# Neural-network predictions for possibly hypothetical materials

Task: estimate the ML-r²SCAN+rVV10 result for amorphous Ta38Ti32Ge24Si6 oxide (remark: a learned potential made the glass).
Answer: formation energy per atom (E$_{form}$) -2.8 eV atom⁻¹

Task: estimate the ML-r²SCAN+rVV10 result for amorphous Zr$_{0.47}$Si$_{0.44}$Bi$_{0.09}$O$_{1.96}$ (remark: a learned potential made the glass).
Answer: formation energy per atom (E$_{form}$) -3.2 eV atom⁻¹

Task: estimate the ML-r²SCAN+rVV10 result for amorphous Zr47Bi44Hf9 oxide (remark: a learned potential made the glass).
Answer: formation energy per atom (E$_{form}$) -2.7 eV atom⁻¹

Q: What does ML-r²SCAN+rVV10 give for amorphous Y$_{0.71}$Zr$_{0.29}$O$_{1.65}$ (remark: a learned potential made the glass)?
A: The formation energy per atom (E$_{form}$) is -3.8 eV atom⁻¹.

Q: What does ML-r²SCAN give for amorphous W$_{0.43}$Si$_{0.36}$Al$_{0.13}$Ni$_{0.08}$ (remark: a learned potential made the glass)?
A: The formation energy per atom (E$_{form}$) is 0.0 eV atom⁻¹.

Task: estimate the ML-r²SCAN+rVV10 result for amorphous Hf$_{0.42}$Si$_{0.27}$B$_{0.22}$Y$_{0.09}$O$_{1.85}$ (remark: a learned potential made the glass).
Answer: formation energy per atom (E$_{form}$) -3.3 eV atom⁻¹

Q: What does ML-r²SCAN+rVV10 give for amorphous Se$_{0.64}$Bi$_{0.36}$ (remark: a learned potential made the glass)?
A: The formation energy per atom (E$_{form}$) is -0.3 eV atom⁻¹.

Task: estimate the ML-r²SCAN+rVV10 result for amorphous Ge29Se60Te11 (remark: a learned potential made the glass).
Answer: formation energy per atom (E$_{form}$) -0.2 eV atom⁻¹

Q: What does ML-r²SCAN+rVV10 give for amorphous Ge$_{0.39}$Se$_{0.36}$As$_{0.19}$In$_{0.06}$ (remark: a learned potential made the glass)?
A: The formation energy per atom (E$_{form}$) is -0.1 eV atom⁻¹.

Task: estimate the ML-r²SCAN+rVV10 result for amorphous Pt51La49 oxide (remark: a learned potential made the glass).
Answer: formation energy per atom (E$_{form}$) -2.5 eV atom⁻¹

Task: estimate the ML-r²SCAN+rVV10 result for amorphous Si$_{0.5}$Sc$_{0.29}$B$_{0.21}$O$_{1.75}$ (remark: a learned potential made the glass).
Answer: formation energy per atom (E$_{form}$) -3.1 eV atom⁻¹

Q: What does ML-r²SCAN+rVV10 give for amorphous Ta$_{0.62}$Zr$_{0.16}$Ba$_{0.13}$W$_{0.09}$O$_{2.27}$ (remark: a learned potential made the glass)?
A: The formation energy per atom (E$_{form}$) is -3.1 eV atom⁻¹.

Task: estimate the ML-r²SCAN+rVV10 result for amorphous Al$_{0.81}$Ti$_{0.19}$O$_x$ (remark: a learned potential made the glass).
Answer: formation energy per atom (E$_{form}$) -3.2 eV atom⁻¹

Task: estimate the ML-r²SCAN+rVV10 result for amorphous Ta$_{0.7}$Ca$_{0.3}$O$_{2.05}$ (remark: a learned potential made the glass).
Answer: formation energy per atom (E$_{form}$) -3.2 eV atom⁻¹

Task: estimate the ML-r²SCAN+rVV10 result for amorphous Ta$_{0.85}$Al$_{0.09}$Nb$_{0.06}$O$_x$ (remark: a learned potential made the glass).
Answer: formation energy per atom (E$_{form}$) -3.0 eV atom⁻¹

Q: What does ML-r²SCAN+rVV10 give for amorphous Ga$_{0.59}$P$_{0.41}$ (remark: a learned potential made the glass)?
A: The formation energy per atom (E$_{form}$) is -0.3 eV atom⁻¹.

Task: estimate the ML-r²SCAN+rVV10 result for amorphous Nb40Si33B27 oxide (remark: a learned potential made the glass).
Answer: formation energy per atom (E$_{form}$) -2.8 eV atom⁻¹

Task: estimate the ML-r²SCAN+rVV10 result for amorphous Se$_{0.41}$Sb$_{0.38}$Ge$_{0.21}$ (remark: a learned potential made the glass).
Answer: formation energy per atom (E$_{form}$) -0.1 eV atom⁻¹

Q: What does ML-r²SCAN+rVV10 give for amorphous aluminum hafnium oxynitride (Al$_{0.53}$Hf$_{0.47}$O$_{0.694}$N$_{0.694}$) (remark: a learned potential made the glass)?
A: The formation energy per atom (E$_{form}$) is -2.4 eV atom⁻¹.

Task: estimate the ML-r²SCAN+rVV10 result for amorphous Si$_{0.67}$Ge$_{0.16}$Sr$_{0.13}$Mg$_{0.04}$O$_{1.83}$ (remark: a learned potential made the glass).
Answer: formation energy per atom (E$_{form}$) -2.8 eV atom⁻¹

Q: What does ML-r²SCAN+rVV10 give for amorphous tantalum lanthanum silicon oxynitride (Ta$_{0.61}$La$_{0.21}$Si$_{0.18}$O$_{1.946}$N$_{0.169}$) (remark: a learned potential made the glass)?
A: The formation energy per atom (E$_{form}$) is -3.1 eV atom⁻¹.

Task: estimate the ML-r²SCAN+rVV10 result for amorphous H96Ca4 oxynitride with 10% N (remark: a learned potential made the glass).
Answer: formation energy per atom (E$_{form}$) -1.5 eV atom⁻¹

Task: estimate the ML-r²SCAN+rVV10 result for amorphous Al42Ga32Si26 oxide (remark: a learned potential made the glass).
Answer: formation energy per atom (E$_{form}$) -2.7 eV atom⁻¹

Q: What does ML-r²SCAN give for amorphous Co$_{0.68}$Fe$_{0.21}$Ge$_{0.11}$ (remark: a learned potential made the glass)?
A: The formation energy per atom (E$_{form}$) is 0.0 eV atom⁻¹.